Within ML-r2SCAN+U+rVV10 shifted to the HSE06 gap, KYFeCl₆ (C2, monoclinic) is found to have a refractive index along the c axis at 589 nm of 1.71.
ZnNa₂C (R3m, rhombohedral) was studied in ML-DFT-r2SCAN, where its Im ε_inter at ħω = 1.5 eV equals 4.04.
Fm-3m Pt(111) on Fm-3m PaN(111) was studied in ML-r2SCAN+rVV10, where its ΔΦ (Pt relative to PaN) equals 2.42 eV.
Within ML-DFT-r2SCAN, CaW₂TeO₉ (P321, trigonal) (T/K = 300) is found to have a thermal diffusivity of the lattice of 0.53 mm²/s.
AlTl4GaBi2S12 (F222) was studied in ML-r2SCAN+rVV10 and r2SCAN, where its hole-polaron mass m_pol equals 1.57 m_0.
Within ML-r2SCAN+rVV10, amorphous Ta₀.₈₆Ba₀.₁₄O₂.₂₉ (remark: a learned potential made the glass) is found to have an average cation CN of 6.08.
Within ML-DFT-r2SCAN, LaHo₁₄AuSe₇O₁₆ (P3̄m1, trigonal) is found to have a vibrational Helmholtz free energy at 298 K of 2 meV/atom.
Within ML-DFT-r2SCAN, Ti₂Pd₉Sr (P4/mmm, tetragonal) is found to have a solar absorptivity of the opaque material of 40.7 %.
HgCd₂Se₃ (Cc, monoclinic) (T/K = 300) was studied in ML-r2SCAN+rVV10, where its heat-capacity-weighted anharmonic linewidth-to-frequency ratio in percent equals 5.72.
Within ML-DFT-r2SCAN, U₂Ti₃Si₄ (P2₁/c, monoclinic) is found to have a degree of transport spin polarisation of -24 %.
Within ML-DFT-r2SCAN, ZnBeS₂ (P3m1, trigonal) is found to have a highest long-wavelength LO phonon frequency ωLO of 600 cm-1.
CrAu₁₁Sb₂₄ (P2/m, monoclinic) was studied in ML-DFT-r2SCAN, where its saturation magnetisation μ_0M_s equals 0.014 T.